Machine-learning estimates, not calculations

Q: What does ML-estimated r2SCAN give for N_int with charge +5 in SrTiO3 (I4/mcm) (tetragonal)?
A: The activation energy for migration is 1.78 eV.

Q: What does ML-predicted r2SCAN give for the 0 state of interstitial Hf in orthorhombic YF3?
A: The rate-limiting migration barrier is 1.25 eV.